Estimates for ideal, clean interfaces

| Formula | Functional | Remark | Ideal work of separation [J m-2] |
|---|---|---|---|
| Pm(0001) [P6₃/mmc]/ThNiSn(110) [F4̄3m] interface | ML-r2SCAN+rVV10 | this method failed a lab check: work of separation | 2.4 |
| Zn₂SnO₄(101) [Imma] [spinel (111)]/AlN(0001)B [P6₃mc] interface | ML-r2SCAN+rVV10 | - | 3.1 |